Surrogate-model predictions

Task: estimate the estimated HSE06 result for the Y–S complex (Y_Hf–S_O) in ferroelectric orthorhombic HfO₂.
Answer: complex binding energy (S_O⁰ + Y_Hf⁻ -> (S_O-Y_Hf)⁻, isolated defects minus complex) 0.09 eV

Task: estimate the ML-estimated HSE06 result for the Cu–Al complex (Cu_C–Al_Si) in 4H-SiC (space group P6₃mc).
Answer: complex binding energy (Al_Si⁻ + Cu_C²⁻ -> (Al_Si-Cu_C)³⁻, isolated defects minus complex) -0.88 eV